Estimated by a model fitted to DFT

## hexagonal BN, extra, interstitial hydrogen atom beside iron in place of one boron atom
ML-HSE06 results
binding energy (positive if they attract) (Fe_B(-1) + H_i(-1) → Fe_B–H_i(-2)): -0.12 eV

## Hf0.5Zr0.5O2 in hafnia's polar orthorhombic form, with Hf and Zr in alternate (001) planes, Ti at a site normally held by Zr directly beside Y occupying one Zr site
ML-predicted HSE06 results
complex binding energy with E_F at mid-gap: 0.12 eV